Estimates from a network trained on simulations for possibly hypothetical materials (not simulated directly).

We ran ML-r2SCAN meta-GGA on potassium beryllium phosphate (space group Pna2$_{1}$) and found that its vibrational contribution to the free energy at 1000 K is -153 meV/atom. We ran ML-r2SCAN meta-GGA on tribarium silicate (space group P2$_{1}$/c) and found that its vibrational contribution to the free energy at 1000 K is -301 meV/atom. We ran ML-r2SCAN+U on CrTlBi$_{2}$O$_{6}$ (space group P2$_{1}$/c) and found that its vibrational contribution to the free energy at 1000 K is -297 meV/atom. When Cr$_{4}$MnAgS$_{8}$ (space group F$\bar{4}$3m) is calculated with ML-r2SCAN meta-GGA, the vibrational contribution to the free energy at 1000 K is -312 meV/atom.